amorphous Si13As10Se77 was studied in ML-r²SCAN+rVV10 (remark: a learned potential made the glass), where its Young modulus equals 12.1 GPa.